{"formula": "triclinic Pb11H18CdO10", "sg": "P-1, #2", "xc": "ML-r2SCAN+rVV10", "effective mass of holes [m₀]": 2.6}
{"formula": "orthorhombic GaScCaS4", "sg": "Imma, #74", "xc": "ML-r2SCAN meta-GGA", "predicted VBM–CBM gap [eV]": 0.5}
{"formula": "tetragonal Hf4Zr4Si6NiAg", "sg": "P4/mmm, #123", "xc": "ML-r2SCAN meta-GGA", "predicted VBM–CBM gap [eV]": 0.0}
{"formula": "trigonal RbPTeO6", "sg": "P312, #149", "xc": "ML-HSE06 hybrid DFT", "low-frequency dielectric constant": 7}
{"formula": "monoclinic PuKO4", "sg": "C2/c, #15", "xc": "ML-r2SCAN+U+rVV10 and HSE06", "low-frequency dielectric constant": 9}
{"formula": "monoclinic Cu5Tl3U3Mg2La2S15", "sg": "Pc, #7", "xc": "ML-r2SCAN meta-GGA", "electronic contribution to the dielectric constant from r2SCAN": 7.9}
{"formula": "monoclinic BiPO4 (bismuth(III) phosphate)", "sg": "P21/m, #11", "case": "C_Bi center", "xc": "ML-HSE06 hybrid DFT", "remark": "further charges may be stable", "acceptor ionization energy (-/0) [eV]": 2.6}
{"formula": "LaGdSiO5", "sg": "P21/c", "xc": "ML-HSE06, on the structure from r2SCAN", "optical dielectric constant ε∞ calculated with HSE06": 3.5}
{"formula": "(101)-oriented tetragonal NiCa2 surface", "sg": "I4/mcm, #140", "xc": "ML-r2SCAN meta-GGA", "γ_surf [J/m^2]": 0.6}
{"formula": "MgSnSi2O6", "sg": "C2/c", "xc": "ML-HSE06 hybrid DFT", "predicted VBM–CBM gap [eV]": 4.2}
{"formula": "RhTe2 contact to PbI2 monolayer", "xc": "ML-r2SCAN+rVV10 with HSE06 band edges", "remark": "this method failed a lab check", "Schottky barrier to the conduction band [eV]": 0.8}
{"formula": "Y2Co3Au", "sg": "R-3m", "case": "(0001) surface", "xc": "ML-r2SCAN meta-GGA", "WF [eV]": 2.9}
{"formula": "hexagonal TaB2(0001) contact to cubic BaSe(100)", "xc": "ML-r2SCAN+rVV10 with HSE06 band edges", "remark": "this method failed a lab check", "Schottky barrier to the conduction band [eV]": 0.2}
{"formula": "Mg4O3", "sg": "P2/m", "xc": "ML-r2SCAN meta-GGA", "shear modulus μ [GPa]": 71}
{"formula": "amorphous Ag12Zr10Te28Se50", "xc": "ML-r2SCAN with HSE06's shift", "remark": "a learned potential made the glass; this method failed a lab check", "predicted E_Tauc [eV]": 0.7}
{"formula": "(001)-oriented tetragonal PbKIO6 surface", "sg": "P42/mmc, #131", "case": "from the bulk band edges", "xc": "ML-r2SCAN meta-GGA", "ionization potential [eV]": 5.7}
{"formula": "Ti3Sb/diamond(110) metal-semiconductor junction", "xc": "ML-r2SCAN meta-GGA", "specific interface energy γi [J/m^2]": 2.5}
{"formula": "orthorhombic Pt5Sn6CoGaY4", "sg": "Cmmm, #65", "xc": "ML-r2SCAN meta-GGA", "predicted VBM–CBM gap [eV]": 0.0}
{"formula": "Ca4CuP3", "sg": "P63/mmc", "case": "(10-14) surface", "xc": "ML-r2SCAN meta-GGA", "γ_surf [J/m^2]": 0.9}
{"formula": "(150)-oriented orthorhombic Ga3Ni4La2 surface", "sg": "Cmce, #64", "xc": "ML-r2SCAN meta-GGA", "γ_surf [J/m^2]": 1.2}
{"formula": "interface between Au(001) and Ca-ended CaZrO3(010)", "xc": "ML-r2SCAN+rVV10 with HSE06 band edges", "Schottky barrier to the conduction band [eV]": 2.8}
{"formula": "Ca2Cl2O7", "sg": "Imma", "case": "at 300 K", "xc": "ML-r2SCAN meta-GGA", "lattice thermal conductivity κ_pure of isotopically pure material [W/(m·K)]": 2.3}
{"formula": "Ir/In0.5Al0.5As on AlAs(001)", "xc": "ML-HSE06 with spin–orbit coupling", "remark": "this method failed a lab check", "valence band lineup (Ir measured from In0.5Al0.5As) [eV]": -0.2}
{"formula": "bct In(101) on a M-fergusonite PrNbO4(010) substrate", "xc": "ML-r2SCAN+rVV10", "remark": "this method failed a lab check", "work of separation [J/m^2]": 0.4}